Rough figures, taken from calculations and perturbed at random

Formula	Symmetry	System	Theory	Remark	Result
monoclinic HfO2	P21/c	Ca on Hf's site next to Mg on Hf's site	approximate HSE06	the host may rearrange around Ca_Hf–Mg_Hf(0); the host may rearrange around Ca_Hf(0); the host may rearrange around Mg_Hf(+2)	equilibrium binding energy at the host's own trapped hole's level 0.79 eV
SiO2	P3221	vacancy-mediated nitrogen diffusion, α-quartz, on O's site, paired with a vacancy of O, charge -1	approximate HSE06	At the highest saddle the closed shell isn't the lowest electronic state	hopping barrier for long-range diffusion (along [0 0 1]) 4.96 eV
tetragonal ZrO2	-	La substituting Zr and migrating via a Zr vacancy [-5]	approximate r2SCAN	r2SCAN's barrier changed by -3.96 eV from the smaller supercell to the larger, so it may not be converged in the cell's size; With this defect the whole of the smaller supercell can distort from the tetragonal structure, and fall in r2SCAN by 1.0 eV; The lowest form's or the saddle's largest moves, in the smaller cell and then in HSE06, add up to over 0.8 Å, so HSE06's value is less sure	rate-limiting migration barrier (in all three dimensions) 3.08 eV
wurtzite GaN	P63mc	As substituting for N and an interstitial N atom on neighbouring sites	approximate HSE06	As_N–N_i(-1) is lower with its parts further apart	association energy for As_N(0) + N_i(-1) → As_N–N_i(-1) -0.68 eV